# Properties predicted by machine learning for known or invented materials (not first-principles results)

Within ML-r²SCAN with hybrid band edges, 4H-SiC covered by Nb0.6Pr0.4O2.1 (remark: a learned potential made the glass; this method failed a lab check; 4f levels left out) is found to have a conduction band offset (CBO, Nb0.6Pr0.4O2.1 relative to 4H-SiC) of -0.17 eV.
GaN covered by Ca0.6Tb0.4O1.2 was studied in ML-r²SCAN with hybrid band edges (remark: a learned potential made the glass; this method failed a lab check; 4f levels left out), where its conduction band offset (CBO, Ca0.6Tb0.4O1.2 relative to GaN) equals 1.16 eV.
Within ML-r²SCAN with hybrid band edges, GaN covered by Hf2Sm2O7 (remark: a learned potential made the glass; this method failed a lab check; 4f levels left out) is found to have a conduction band offset (CBO, Hf2Sm2O7 relative to GaN) of 1.65 eV.
4H-SiC covered by GeZnO3 was studied in ML-r²SCAN with hybrid band edges (remark: a learned potential made the glass; this method failed a lab check), where its conduction band offset (CBO, GeZnO3 relative to 4H-SiC) equals -0.76 eV.
1L MoS2 covered by TiO1.45N0.36 was studied in ML-r²SCAN with hybrid band edges (remark: a learned potential made the glass; this method failed a lab check), where its conduction band offset (CBO, Ti1O1.45N0.36 relative to MoS2) equals 0.32 eV.
amorphous Al0.8Sn0.2O1.6 on Si was studied in ML-r²SCAN with hybrid band edges (remark: a learned potential made the glass; this method failed a lab check), where its conduction band offset (CBO, Al0.8Sn0.2O1.6 relative to Si) equals 0.32 eV.
GaN covered by Ca0.5Nd0.5O1.5La0.17 was studied in ML-r²SCAN with hybrid band edges (remark: a learned potential made the glass; this method failed a lab check; 4f levels left out), where its conduction band offset (CBO, Ca0.5Nd0.5O1.5La0.17 relative to GaN) equals 1.32 eV.
4H-SiC covered by Ti0.6Ca0.4O1.6 was studied in ML-r²SCAN with hybrid band edges (remark: a learned potential made the glass; this method failed a lab check), where its conduction band offset (CBO, Ti0.6Ca0.4O1.6 relative to 4H-SiC) equals -0.27 eV.
Within ML-r²SCAN with hybrid band edges, 1L MoSe2 covered by Si2B2O7 (remark: a learned potential made the glass; this method failed a lab check) is found to have a conduction band offset (CBO, Si2B2O7 relative to MoSe2) of 3.04 eV.
Within ML-r²SCAN with hybrid band edges, InAlAs2 covered by La0.6Hf0.4O1.7 (remark: a learned potential made the glass; this method failed a lab check) is found to have a conduction band offset (CBO, La0.6Hf0.4O1.7 relative to InAlAs2) of 1.94 eV.
GaN covered by Nb0.7Y0.3O2.2 was studied in ML-r²SCAN with hybrid band edges (remark: a learned potential made the glass; this method failed a lab check), where its conduction band offset (CBO, Nb0.7Y0.3O2.2 relative to GaN) equals 1.00 eV.
Within ML-r²SCAN with hybrid band edges, SiGe covered by B2O3 (remark: a learned potential made the glass; this method failed a lab check) is found to have a conduction band offset (CBO, B2O3 relative to SiGe) of 4.17 eV.
amorphous NbBO4 on monolayer WSe2 was studied in ML-r²SCAN with hybrid band edges (remark: a learned potential made the glass; this method failed a lab check), where its conduction band offset (CBO, NbBO4 relative to WSe2) equals -0.13 eV.
Within ML-r²SCAN with hybrid band edges, Ge covered by ZrO1.45N0.36 (remark: a learned potential made the glass; this method failed a lab check) is found to have a conduction band offset (CBO, Zr1O1.45N0.36 relative to Ge) of 1.60 eV.
Within ML-r²SCAN with hybrid band edges, GaN covered by Nb0.8Ta0.2O2.5 (remark: a learned potential made the glass; this method failed a lab check) is found to have a conduction band offset (CBO, Nb0.8Ta0.2O2.5 relative to GaN) of 0.80 eV.
Within ML-r²SCAN with hybrid band edges, 1L MoS2 covered by Sc0.9Ga0.1O1.5 (remark: a learned potential made the glass; this method failed a lab check) is found to have a conduction band offset (CBO, Sc0.9Ga0.1O1.5 relative to MoS2) of 2.71 eV.
Within ML-r²SCAN with hybrid band edges, amorphous Ti0.7Fe0.3O1.85 on 4H-SiC (remark: a learned potential made the glass; this method failed a lab check) is found to have a conduction band offset (CBO, Ti0.7Fe0.3O1.85 relative to 4H-SiC) of -0.28 eV.
InAlAs2 covered by ZrO2 was studied in ML-r²SCAN with hybrid band edges (remark: a learned potential made the glass; this method failed a lab check), where its conduction band offset (CBO, ZrO2 relative to InAlAs2) equals 1.28 eV.
Within ML-r²SCAN with hybrid band edges, InAs covered by LaO0.91N0.39 (remark: a learned potential made the glass; this method failed a lab check) is found to have a conduction band offset (CBO, La1O0.91N0.39 relative to InAs) of 2.09 eV.
GaN covered by Ge2Sm2S7 was studied in ML-r²SCAN with hybrid band edges (remark: a learned potential made the glass; this method failed a lab check; 4f levels left out), where its conduction band offset (CBO, Ge2Sm2S7 relative to GaN) equals 1.16 eV.
amorphous Al0.6Sr0.4O1.3 on SiGe was studied in ML-r²SCAN with hybrid band edges (remark: a learned potential made the glass; this method failed a lab check), where its conduction band offset (CBO, Al0.6Sr0.4O1.3 relative to SiGe) equals 2.09 eV.
4H-SiC covered by La0.8Ta0.2O1.7 was studied in ML-r²SCAN with hybrid band edges (remark: a learned potential made the glass; this method failed a lab check), where its conduction band offset (CBO, La0.8Ta0.2O1.7 relative to 4H-SiC) equals 0.34 eV.
Within ML-r²SCAN with hybrid band edges, GaP covered by Y0.6B0.4O1.29N0.14 (remark: a learned potential made the glass; this method failed a lab check) is found to have a conduction band offset (CBO, Y0.6B0.4O1.29N0.14 relative to GaP) of 1.78 eV.
Within ML-r²SCAN with hybrid band edges, Ge covered by Zr0.9Ge0.1O2 (remark: a learned potential made the glass; this method failed a lab check) is found to have a conduction band offset (CBO, Zr0.9Ge0.1O2 relative to Ge) of 2.12 eV.
Within ML-r²SCAN with hybrid band edges, amorphous Sc0.7Ga0.3O1.5 on 4H-SiC (remark: a learned potential made the glass; this method failed a lab check) is found to have a conduction band offset (CBO, Sc0.7Ga0.3O1.5 relative to 4H-SiC) of 0.36 eV.
1L MoS2 covered by Si0.9Ba0.1O1.9 was studied in ML-r²SCAN with hybrid band edges (remark: a learned potential made the glass; this method failed a lab check), where its conduction band offset (CBO, Si0.9Ba0.1O1.9 relative to MoS2) equals 2.91 eV.
Within ML-r²SCAN with hybrid band edges, amorphous TiZrO4 on Ge (remark: a learned potential made the glass; this method failed a lab check) is found to have a conduction band offset (CBO, TiZrO4 relative to Ge) of 1.48 eV.
amorphous Zr1O1.45N0.36 on Ga2AsSb was studied in ML-r²SCAN with hybrid band edges (remark: a learned potential made the glass; this method failed a lab check), where its conduction band offset (CBO, Zr1O1.45N0.36 relative to Ga2AsSb) equals 1.53 eV.
Within ML-r²SCAN with hybrid band edges, amorphous Y0.6Lu0.4O1.5 on SiGe (remark: a learned potential made the glass; this method failed a lab check) is found to have a conduction band offset (CBO, Y0.6Lu0.4O1.5 relative to SiGe) of 2.04 eV.
Within ML-r²SCAN with hybrid band edges, Si covered by Si0.8Ge0.2O2 (remark: a learned potential made the glass; this method failed a lab check) is found to have a conduction band offset (CBO, Si0.8Ge0.2O2 relative to Si) of 2.49 eV.
4H-SiC covered by Sr0.6Si0.4O1.02N0.25 was studied in ML-r²SCAN with hybrid band edges (remark: a learned potential made the glass; this method failed a lab check), where its conduction band offset (CBO, Sr0.6Si0.4O1.02N0.25 relative to 4H-SiC) equals 0.67 eV.
4H-SiC covered by Ge2Tb2O7 was studied in ML-r²SCAN with hybrid band edges (remark: a learned potential made the glass; this method failed a lab check; 4f levels left out), where its conduction band offset (CBO, Ge2Tb2O7 relative to 4H-SiC) equals 0.23 eV.